Estimates for ideal, clean interfaces

When Pmmn CuTe(001) on Im-3m W(110) is calculated with ML-r2SCAN+rVV10, the interfacial work of separation is 1.8 J/m2.
When Amm2 KNbO3(100) on Fm-3m CaF2(110) is calculated with ML-r2SCAN+rVV10, the interfacial work of separation is 0.7 J/m2.
When Nb2C(201)/TaMoN(001) is calculated with ML-r2SCAN+rVV10, the interfacial work of separation is 3.3 J/m2.
When I-42m Cu2CdSiTe4(001) on Pm-3m BaSnO3(110) is calculated with ML-r2SCAN+rVV10, the interfacial work of separation is 0.8 J/m2.